# Machine-learning estimates (not calculations)

* Hf1 Ir4 Ti1 Zn2 (space group P4/mmm, #123): ML-r²SCAN electrical resistivity times electron MFP 92 ×10⁻¹⁶ Ω m²
* Ge1 Pd2 V2 (space group Immm, #71): ML-r²SCAN unscreened Drude plasma energy 3.33 eV
* Ca2 Ga2 Mg3 Sn1 Y1 (space group P42/mmc, #131): ML-r²SCAN atomisation energy per atom 2.93 eV per atom
* Co3 Ga15 Mo2 Ni10 (space group R-3, #148): ML-r²SCAN maximum plasma energy ħω_p 3.18 eV